amorphous Ba0.9Lu0.1O1.05 on monolayer WS2 / ML-r2SCAN with hybrid band edges (remark: a learned potential made the glass; this method failed a lab check) / electron barrier height: 2.58 eV
Ba2Na3SrGa3O9 in Pc / ML-DD-r2SCANH with spin-orbit coupling / estimated Eg: 6.39 eV
ThTa2 (10-12) in P6/mmm / ML-r2SCAN+rVV10 / workfunction: 3.44 eV
Zr3Ti3SiGe in P63/mmc / ML-r2SCAN / resistivity ρ at 300 K: 60 μΩ·cm
Cd2B2AsN5 in C2 / ML-r2SCAN / shear elastic modulus: 72 GPa
Zr2WCrAm2N2 in Amm2 / ML-r2SCAN / bulk elastic modulus: 132 GPa
Pd in Fm-3m, dilute Ba solute / ML-r2SCAN / solution energy relative to the elemental solute: 0.56 eV
CaBe2Te2 in R-3m, (20-25) surface / ML-r2SCAN / surface energy per unit area: 0.30 J m⁻²